Estimates for ideal, clean interfaces

compound  method  remark  result
ZrTe3(001) on a Sc2C(0001) substrate  ML-estimated r2SCAN+rVV10  -  work of interfacial separation 2.24 J/m^2
Ce(111) bonded to Li2SiO3(100)  ML-estimated r2SCAN+rVV10  this method failed a lab check: a work of adhesion's change between two substrates  work of separation (WoS) 0.96 J/m^2
ScAl3(100) on an YbSi2(11-20) substrate  ML-estimated r2SCAN+rVV10  -  work of interfacial separation 1.8 J/m^2
Cu2CdGeTe4(110) on a PbS(110) substrate  ML-estimated r2SCAN+rVV10  -  work of interfacial separation 0.72 J/m^2
Nb2Se(001) on an YSi(111) substrate  ML-estimated r2SCAN+rVV10  -  work of interfacial separation 1.39 J/m^2
MoB2(10-11) on a BAsO4(100) substrate  ML-estimated r2SCAN+rVV10  this method failed a lab check: work of separation  work of interfacial separation 2.61 J/m^2
Mo(111) on an InSe(0001) (P63/mmc) substrate  ML-estimated r2SCAN+rVV10  this method failed a lab check: work of separation  work of interfacial separation 1.68 J/m^2
InSe(0001) (P63/mmc) on a RbDyS2(0001) substrate  ML-estimated r2SCAN+rVV10  -  work of interfacial separation 0.24 J/m^2
Rh(110) on a NdZn(100) substrate  ML-estimated r2SCAN+rVV10  -  work of interfacial separation 4.45 J/m^2
GaSb(110) on a cubic C(111) substrate  ML-estimated r2SCAN+rVV10  -  work of interfacial separation 2.86 J/m^2
SrAgP(10-14) on a KCl(100) substrate  ML-estimated r2SCAN+rVV10  -  work of interfacial separation 0.44 J/m^2
I4/mcm Ni2B(110) on Im-3m Cr(111)  ML-estimated r2SCAN+rVV10  -  work of interfacial separation 5.59 J/m^2